This document contains no calculations or measurements, only machine-learned estimates of what each named method would give. Some random noise has been added.

The segregation energy per atom (most stable interface position minus a position inside the semiconductor) that surrogate DFT-r2SCAN assigns to Cr at an interstitial site in the interfacial region of Ir/Ge(100) (remark: an idealized interface) is about -2.9 eV.
This section concerns an interstitial Cl atom at the interface between La and Si(111) (remark: an idealized interface), whose interfacial dopant segregation energy in surrogate DFT-r2SCAN is -6.14 eV.
For the dopant segregation energy (positive if the dopant prefers the semiconductor interior to every interface site) of W at an interstitial site at the interface between amorphous SrO and SiGe(100) (remark: an idealized interface; a learned potential made the glass), surrogate DFT-r2SCAN yields -0.8 eV.
As for Te occupying one Si site at the Si(110) face beneath a layer of Sc3In (relaxed from COD 2310365) (remark: an idealized interface), the best-site segregation energy with surrogate DFT-r2SCAN comes out at about -2.5 eV.
When the C_Si substitutional defect at the buried interface of SrGe (relaxed from COD 2311053)-covered Si(110) (remark: an idealized interface) is treated with surrogate DFT-r2SCAN, the energy of segregation (dopant at the optimal interface site minus dopant in the semiconductor) is about -1.19 eV.
For a system consisting of an extra Al atom between lattice sites at the buried interface of Hf-covered Ge(100) (remark: an idealized interface), the surrogate DFT-r2SCAN segregation energy (dopant energy at the best interface site minus that inside the semiconductor) is -3.45 eV.
